Machine-learning estimates, not calculations

tetragonal MnPd(110)/orthorhombic Ir2Si(010) interface by ML-predicted r2SCAN+rVV10 → work of separation 3.67 J/m²
orthorhombic Cs2P3(001)/hexagonal GaN(10-10) interface by ML-predicted r2SCAN+rVV10 → work of separation 0.39 J/m²
α-B6O(0001)/rhombohedral KErTe2(0001) interface by ML-predicted r2SCAN+rVV10 → work of separation 0.56 J/m²
rhombohedral YOF(01-12)/rhombohedral Th3N4(0001) interface by ML-predicted r2SCAN+rVV10 → work of separation 1.96 J/m²
monoclinic Pt3Si(110)/hexagonal Be(10-11) interface by ML-predicted r2SCAN+rVV10 → work of separation 3.81 J/m²
tetragonal CdSnAs2(101)/tetragonal InGaSb2(100) [zincblende (110)] interface by ML-predicted r2SCAN+rVV10 → work of separation 0.76 J/m²
orthorhombic Pt3Ge2(001)/tetragonal PdHg(110) interface by ML-predicted r2SCAN+rVV10 → work of separation 1.72 J/m²
tetragonal HfH2(101)/orthorhombic SrHfO3(010) interface by ML-predicted r2SCAN+rVV10 (remark: this method failed a lab check: work of separation) → work of separation 1.54 J/m²